Estimates only: a machine-learned model predicted what each named method would give, and no value below is a calculation or measurement. Some random noise has been added.

Note that the ML-predicted r2SCAN separation energy per unit area (after relaxation, impurity kept on the side that minimizes the energy) for the Au (111)/Co2Si-structured Ni2Si (210) interface with Cl at 3.2 atoms per nm² (remark: not checked against measurements) is 1.0 J m⁻².
Using ML-predicted r²SCAN+rVV10, we find that the work of separation (relaxed, with the impurity staying on whichever surface gives the lower energy) for the Nb (110)/BaO-terminated cubic perovskite-structured BaTiO3 (001) junction incorporating an amount of Cl equivalent to 3/4 ML (remark: this method failed a lab check: a work of adhesion's change between two substrates) is 0.6 J m⁻².
If you need the relaxed work of adhesion for B-terminated aluminium diboride-structured TaB2 (0001) covered first with 4.0 P atoms per square nanometre and then with Tl (0001) (remark: not checked against measurements), ML-predicted r2SCAN gives about 0.84 J m⁻².
The ML-predicted r²SCAN+rVV10 result for the relaxed film-substrate work of separation of the Au (111)/C40-structured VSi2 (0001) interface with a sheet density of 5.6e14 Cl atoms per cm² (remark: this method has passed no lab check, and failed one on pairs that react) is 0.28 J m⁻².
For a system consisting of the Ag (111)/orthorhombic perovskite-structured LaScO3 (001) stack with H impurities at 1.1e15 cm⁻² between the layers (remark: this method failed a lab check: a work of adhesion's change between two substrates), the ML-predicted r²SCAN+rVV10 relaxed film-substrate work of separation is 0.6 J m⁻².
Next is Au (111) deposited over B impurities at 1.3e15 cm⁻² on O-terminated delafossite-structured PdCoO2 (0001) (remark: this method has passed no lab check, and failed one on pairs that react), where ML-predicted r²SCAN+rVV10 puts the relaxed work of separation (cost per unit area of detaching the film, with the impurity on the more favourable face) at 2.4 J m⁻².
For the In (101)/Ta-terminated TaN (0001) (tungsten carbide type) interface with N at 13.5 atoms per nm² (remark: not checked against measurements), the relaxed work of separation (cost per unit area of detaching the film, with the impurity on the more favourable face) at the ML-predicted r2SCAN level of theory is 1.6 J m⁻².
The ML-predicted r2SCAN value of the work of separation (relaxed, with the impurity staying on whichever surface gives the lower energy) for W (110) on ZrO2 (101) (tetragonal zirconia type) with 5.9e14 Cl atoms per square centimetre trapped beneath the film (remark: not checked against measurements) is about 0.05 J m⁻².
For a system consisting of the In (101)/rock salt-structured HfC (001) boundary decorated with 5.9e14 atoms/cm² of B (remark: not checked against measurements), the ML-predicted r2SCAN relaxed interfacial work of separation is 1.52 J m⁻².
We consider TiO2 (100) (rutile type) coated with TiN (001), with 0.10 ML of Cl at the boundary (remark: not checked against measurements), for which the ML-predicted r2SCAN relaxed work of adhesion is about 0.6 J m⁻².
